Machine-learning estimates, not calculations

| Compound | Symmetry | Case | Theory | Migration barrier [eV] |
|---|---|---|---|---|
| Al2O3 | C2/m | interstitial As (As_i) diffusion, θ-phase, 5+ charge state | ML-r2SCAN | 2.09 |
| MgO | Fm-3m | Pt migration by the interstitial mechanism, rock-salt, charge +2 | ML-predicted r2SCAN | 1.03 |
| ZnO | P63mc | vacancy-assisted diffusion of substitutional Te on O sites, wurtzite, 2+ charge state | estimated r2SCAN | 2.14 |
| TiSi2 | Fddd | vacancy-assisted diffusion of substitutional Mo on Si sites, C54 | ML-estimated r2SCAN | 1.63 |
| LiTaO3 | R3c | interstitial Sn (Sn_i) diffusion, rhombohedral, 4+ charge state | ML-predicted r2SCAN | 3.1 |
| CdTe | F-43m | interstitial Sb (Sb_i) diffusion, zinc-blende, 3+ charge state | ML-estimated r2SCAN | 1.02 |
| Si3N4 | P63/m | vacancy-assisted diffusion of substitutional P on N sites, β-phase, 1- charge state | surrogate r2SCAN | 4.89 |
| ZrSiO4 | I41/amd | interstitial Ag (Ag_i) diffusion, zircon-type, 2+ charge state | ML-r2SCAN | 0.26 |